crystal & symmetry & theory & mass density [g/cm^3] \\
\hline
Pu$_3$PbO & Pm$\bar{3}$m, no. 221 & ML-r²SCAN & 13 \\